Values estimated by a neural network for possibly hypothetical materials.

Pb2CuNbTe4 (space group #111) / ML-DFT-r2SCAN / estimated min. direct gap 1.09 eV
ZnCN2 (zinc carbodiimide) (space group #185) / ML-DFT-HSE06 / estimated min. direct gap 4.83 eV
Y2ZrSe5 (space group Pnma), at 300 K / ML-DFT-r2SCAN / coherence contribution to lattice thermal conductivity in percent 12.2
Ti2Ta3Cr (space group R-3m) / ML-DFT-r2SCAN / position of the lowest plasmon resonance 17.7 eV